Within ML-HSE06 with spin–orbit coupling, the junction between InAlSb (12.5% In) and GaAsSb (81.25% Sb) (substrate: AlSb(001)) (remark: this method failed a lab check) is found to have a hole barrier from the first layer into the second of -0.4 eV.

Within ML-HSE06 with spin–orbit coupling, the junction between AlP and In0.4375Ga0.5625As0.125P0.875 (substrate: GaAs(001)) (remark: this method failed a lab check) is found to have a hole barrier from the first layer into the second of -0.5 eV.

Within ML-HSE06 with spin–orbit coupling, the junction between SiGe (87.5% Ge) and AlAsSb (18.75% Sb) (substrate: AlAs0.4375P0.5625(001)) (remark: this method failed a lab check) is found to have a hole barrier from the first layer into the second of 0.8 eV.

Within ML-HSE06 with spin–orbit coupling, Zn0.3125Cd0.6875Se/AlAs0.375Sb0.625 on InAs(001) (remark: this method failed a lab check) is found to have a hole barrier from the first layer into the second of -1.0 eV.

Within ML-HSE06 with spin–orbit coupling, the junction between ZnCdTe (18.75% Zn) and MgSeTe (75% Te) (substrate: MgTe(001)) (remark: this method failed a lab check) is found to have a hole barrier from the first layer into the second of 0.7 eV.

the junction between InGaN (12.5% In) and AlGaN (68.75% Al) (substrate: GaN(0001)) was studied in ML-HSE06 with spin–orbit coupling (remark: this method failed a lab check), where its hole barrier from the first layer into the second equals 0.6 eV.

Within ML-HSE06 with spin–orbit coupling, the junction between SiGe (21.875% Ge) and Ge (substrate: Si0.5Ge0.5(001)) (remark: this method failed a lab check) is found to have a hole barrier from the first layer into the second of -0.7 eV.

Within ML-HSE06 with spin–orbit coupling, the junction between GaAsSb (93.75% Sb) and AlAs0.4375P0.3125Sb0.25 (substrate: GaSb(110)) (remark: this method failed a lab check) is found to have a hole barrier from the first layer into the second of 0.7 eV.

Within ML-HSE06 with spin–orbit coupling, the junction between SiSn (9.375% Sn) and In0.6875Al0.125Ga0.1875As0.1875P0.8125 (substrate: GaAs(001)) (remark: this method failed a lab check) is found to have a hole barrier from the first layer into the second of 0.3 eV.

the junction between In0.4375Al0.125Ga0.4375P and AlInAs (62.5% Al) (substrate: GaAs(001)) was studied in ML-HSE06 with spin–orbit coupling (remark: this method failed a lab check), where its hole barrier from the first layer into the second equals -0.4 eV.

Within ML-HSE06 with spin–orbit coupling, In0.5Ga0.5As0.25P0.75/GaAs on InP(001) (remark: this method failed a lab check) is found to have a hole barrier from the first layer into the second of -0.3 eV.

the junction between InP and InGaSb (31.25% In) (substrate: GaAs0.1875Sb0.8125(001)) was studied in ML-HSE06 with spin–orbit coupling (remark: this method failed a lab check), where its hole barrier from the first layer into the second equals -1.1 eV.

Within ML-HSE06 with spin–orbit coupling, MgSe/Sn on In0.4375Ga0.5625P(001) (remark: this method failed a lab check) is found to have a hole barrier from the first layer into the second of -2.1 eV.

Within ML-HSE06 with spin–orbit coupling, the junction between In0.3125Al0.6875As0.6875Sb0.3125 and AlSb (substrate: GaAs0.25Sb0.75(001)) (remark: this method failed a lab check) is found to have a hole barrier from the first layer into the second of -0.3 eV.

the junction between InGaAs (56.25% In) and Zn0.25Cd0.3125Mg0.4375Se (substrate: InP(001)) was studied in ML-HSE06 with spin–orbit coupling (remark: this method failed a lab check), where its hole barrier from the first layer into the second equals 1.2 eV.

the junction between InP and AlAs (substrate: GaAs(001)) was studied in ML-HSE06 with spin–orbit coupling (remark: this method failed a lab check), where its hole barrier from the first layer into the second equals 0.3 eV.

Within ML-HSE06 with spin–orbit coupling, the junction between Al0.75Ga0.25As0.5P0.5 and AlAsP (25% P) (substrate: GaAs(001)) (remark: this method failed a lab check) is found to have a hole barrier from the first layer into the second of 0.1 eV.

Within ML-HSE06 with spin–orbit coupling, the junction between CdMgS (12.5% Cd) and In0.875Al0.125As0.6875P0.3125 (substrate: InP(110)) (remark: this method failed a lab check) is found to have a hole barrier from the first layer into the second of -2.0 eV.

Within ML-HSE06 with spin–orbit coupling, Al0.1875Ga0.8125As0.9375Sb0.0625/In0.0625Al0.9375As on GaAs(001) (remark: this method failed a lab check) is found to have a hole barrier from the first layer into the second of 0.5 eV.

Within ML-HSE06 with spin–orbit coupling, the junction between MgSTe (12.5% Te) and Zn0.875Cd0.125S0.75Te0.25 (substrate: In0.5Al0.5P(001)) (remark: this method failed a lab check) is found to have a hole barrier from the first layer into the second of -0.8 eV.

the junction between In0.0625Al0.9375As0.1875Sb0.8125 and GaAsP (43.75% P) (substrate: GaAs(001)) was studied in ML-HSE06 with spin–orbit coupling (remark: this method failed a lab check), where its hole barrier from the first layer into the second equals 0.7 eV.

the junction between In0.3125Al0.6875As0.5625P0.4375 and Al0.5625Ga0.4375As0.3125P0.6875 (substrate: GaAs(001)) was studied in ML-HSE06 with spin–orbit coupling (remark: this method failed a lab check), where its hole barrier from the first layer into the second equals 0.0 eV.

the junction between In0.6875Al0.3125As0.625P0.375 and InGaSb (25% In) (substrate: InAs0.0625P0.9375(001)) was studied in ML-HSE06 with spin–orbit coupling (remark: this method failed a lab check), where its hole barrier from the first layer into the second equals -1.2 eV.

the junction between InAsP (37.5% P) and InGaAs (56.25% In) (substrate: InP(110)) was studied in ML-HSE06 with spin–orbit coupling (remark: this method failed a lab check), where its hole barrier from the first layer into the second equals 0.0 eV.